Estimates from a network trained on simulations for real and hypothetical materials:

When Fe79P12Nb9 amorphous alloy is calculated with ML-DFT-r2SCAN (remark: a learned potential made the glass), the formation energy relative to the pure elements is -0.04 eV/atom.

We ran ML-DFT-r2SCAN on Sr3Pt7Au14 [P42/mcm, no. 132] and found that its unscreened plasma frequency is 3.77 eV.

We ran ML-DFT-r2SCAN on RbCd(CO3)F [P-6c2, no. 188] and found that its compression modulus is 56 GPa.

When Na4AgTe3 [I4/mcm, no. 140] is calculated with ML-r²SCAN+rVV10, the shear modulus of elasticity is 11.7 GPa.

When GaSb/In0.875Ga0.125As0.375P0.625 on In0.8125Ga0.1875P(001) is calculated with ML-HSE06+SOC (remark: this method failed a lab check), the barrier height for electrons going from the first layer to the second layer is -0.63 eV.

We ran ML-r²SCAN+rVV10 on ordered W0.25Mo0.75S2 [P-6m2, no. 187] and found that its average linear thermal expansion coefficient at 300 K is 7.0 ×10⁻⁶ K⁻¹.

When YAg3O6 [C2/c, no. 15] is calculated with ML-DFT-r2SCAN, the E_f is -1.01 eV/atom.

When In3Ga27Rh2O48 [P1, no. 1] is calculated with ML-DFT-r2SCAN, the predicted bandgap is 1.49 eV.